Machine-learning estimates for materials that may not exist (not first-principles results).

Q: What does ML-DFT-r2SCAN give for tetragonal Ni2ScY (P4/mmm)?
A: The reflectance (633 nm) is 45.1 %.